Rough figures, taken from calculations and perturbed at random.

Within approximate DFT-r2SCAN, the pair binding energy (Ta(Hf)⁰ + V(Zr)⁴⁻ -> (Ta(Hf)-V(Zr))⁴⁻, positive = bound) for Ta on Hf's site next to a vacancy of Zr in HfZrO4 (Pc, an ordered alloy) (remark: Ta_Hf–v_Zr can rearrange into a lower defect; v_Zr can rearrange into a lower defect) comes to about 0.7 eV.
According to approximate DFT-HSE06, the pair binding energy (Fermi energy at the conduction band edge, positive = bound) for a complex of a carbon dopant on a nitrogen site and a boron-site vacancy (CN–VB) in boron nitride (BN) (#216) (remark: C_N–v_B(-3) may not be converged; C_N–v_B can rearrange into a lower defect; v_B(-3) may not be converged) equals -2.48 eV.
System: C on B's site next to C on N's site in BN (F-43m); functional: approximate DFT-r2SCAN; pair binding energy (C(B)⁺ + C(N)⁻ -> (C(B)-C(N))⁰, positive = bound): about 2.7 eV.
Based on approximate PBE0, the pair binding energy (Ga(Al)⁰ + V(Al)⁰ -> (Ga(Al)-V(Al))⁰, positive = bound) for Ga on Al's site next to a vacancy of Al in θ-Al2O3 (C2/m) is estimated at 0.0 eV.
In the case of a complex of an aluminum dopant on a hafnium site and an oxygen-site vacancy (AlHf–VO) in hafnium dioxide (HfO₂) (#29), the pair binding energy (Al(Hf)⁰ + V(O)²⁺ -> (Al(Hf)-V(O))²⁺, positive = bound) from approximate DFT-r2SCAN is 0.80 eV.
Entry for a complex of an aluminum dopant on a zirconium site and a carbon dopant on an oxygen site (AlZr–CO) in monoclinic zirconium oxide (#14) (remark: the host may rearrange around Al_Zr–C_O(+5); Al_Zr–C_O(+5) may not be converged; C_O(+6) may not be converged): approximate DFT-HSE06 pair binding energy (Al(Zr)⁻ + C(O)⁶⁺ -> (Al(Zr)-C(O))⁵⁺, positive = bound) = about 2.57 eV.
Question: For a complex of a substitutional arsenic impurity and a substitutional tin impurity (AsSi–SnSi) in diamond cubic elemental silicon, what is the pair binding energy (Fermi energy at mid-gap, positive = bound) in approximate DFT-HSE06? Answer: about -0.06 eV.
Checked the approximate DFT-HSE06 pair binding energy (Fermi energy at mid-gap, positive = bound) for a complex of an aluminum dopant on a magnesium site and a lithium dopant on a magnesium site (AlMg–LiMg) in periclase (magnesia) and got 0.33 eV.
According to approximate DFT-HSE06, the pair binding energy (Ba(Hf)²⁻ + Cuᵢ²⁺ -> (Ba(Hf)-Cuᵢ)⁰, positive = bound) for a complex of a barium dopant on a hafnium site and the copper interstitial (Ba(Hf)–Cuᵢ) in m-hafnium dioxide equals 1.07 eV.
Applied to a complex of a carbon dopant on a silicon site and a nitrogen dopant on an oxygen site (CSi–NO) in low quartz (silicon dioxide) (remark: the host may rearrange around C_Si–N_O(+1)), approximate DFT-HSE06 gives the pair binding energy (C(Si)⁰ + N(O)⁺ -> (C(Si)-N(O))⁺, positive = bound) as 1.4 eV.
